A fitted model's guesses for materials that may not exist (not simulated directly).

| formula | symmetry | case | method | lattice thermal conductivity in 100 nm grains [W/(m K)] |
|---|---|---|---|---|
| MgAlH5 | Cmc21, #36 | 300 K | ML-DFT (r2SCAN) | 7.6 |
| ZnBi2Se3S | Pc, #7 | 300 K | ML-r²SCAN+rVV10 | 0.78 |
| U5P10Pt6Se4O50 | P2/c, #13 | 300 K | ML-DFT (r2SCAN) | 1.54 |
| La3LuBO11 | P-1, #2 | 300 K | ML-DFT (r2SCAN) | 1.84 |
| Cs2SeCl6 (cesium hexachloroselenate) | Fm-3m, #225 | 300 K | ML-r²SCAN+rVV10 | 0.71 |
| ordered In0.25Ga0.75BO3 | R32, #155 | 300 K | ML-DFT (r2SCAN) | 5.1 |
| Ca2MnS3 | P-1, #2 | 300 K | ML-DFT (r2SCAN) | 1.78 |
| SrCaFeF7 | P2/c | at 300 K | ML-r²SCAN+U | 1.12 |
| AlGeO3 | P-31m | at 300 K | ML-DFT (r2SCAN) | 16.2 |
| Mg3Tl6Zn2Cd2O16 | P21, #4 | 300 K | ML-DFT (r2SCAN) | 1.89 |
| TeAlF6 | R-3, #148 | 300 K | ML-r²SCAN+U | 2.50 |
| AlSiO3 | P-31m, #162 | 300 K | ML-DFT (r2SCAN) | 25.1 |
| Sr2LuOsF6 | P21/c, #14 | 300 K | ML-DFT (r2SCAN) | 1.59 |
| SrCuSb | P63/mmc, #194 | 300 K | ML-r²SCAN+rVV10 | 3.54 |
| Sc2Al4WO12 | R-3, #148 | 300 K | ML-DFT (r2SCAN) | 6.0 |
| Ca4Cu3GeO9 | Pm-3n | at 300 K | ML-DFT (r2SCAN) | 3.50 |
| SrMgZnP2 | P3m1, #156 | 300 K | ML-r²SCAN+rVV10 | 2.80 |
| KIO4 | I41/a | at 300 K | ML-DFT (r2SCAN) | 1.07 |
| Rb2Ge2S5 | C2/c | at 300 K | ML-r²SCAN+rVV10 | 0.380 |
| Hg2GeIrF12 | P21 | at 300 K | ML-r²SCAN+U | 0.77 |
| Mn3PdPt2O12 | C222, #21 | 300 K | ML-r²SCAN+rVV10 | 15.4 |
| GeAsP3 | P21, #4 | 300 K | ML-r²SCAN+rVV10 | 6.3 |
| Na2SrNpBr8 | P2/m, #10 | 300 K | ML-r²SCAN+rVV10 | 0.53 |
| Sr7Mn3Cl2F18 | P21/c, #14 | 300 K | ML-DFT (r2SCAN) | 1.09 |
| ScAsO4 (scandium arsenate) | Pnma, #62 | 300 K | ML-DFT (r2SCAN) | 4.4 |
| K7U3Cu8SbS16 | I-42m, #121 | 300 K | ML-DFT (r2SCAN) | 0.61 |
| SrBiO(PO4) | P-1, #2 | 300 K | ML-DFT (r2SCAN) | 1.95 |
| Ca2Ta2O7 (calcium pyrotantalate) | C2/m, #12 | 300 K | ML-DFT (r2SCAN) | 3.33 |
| ordered Mg0.75Cd0.25O | Pmn21, #31 | 300 K | ML-r²SCAN+U | 9.9 |
| Lu3Y13O24 | C2, #5 | 300 K | ML-DFT (r2SCAN) | 4.9 |
| SrCaCuGaO5 | C2, #5 | 300 K | ML-r²SCAN+U | 2.47 |
| zinc-blende strontium selenide | - | 300 K | ML-r²SCAN+rVV10 | 4.32 |